Surrogate-model predictions

In2O3 (space group Ia-3), tungsten migration by the vacancy mechanism, bixbyite, on In's site, paired with a vacancy of In, charge 0 / ML-r2SCAN / migration barrier: 3.3 eV
ZrO2 (space group P21/c), interstitial boron diffusion, monoclinic, charge +1 / ML-estimated r2SCAN / migration barrier: 1.11 eV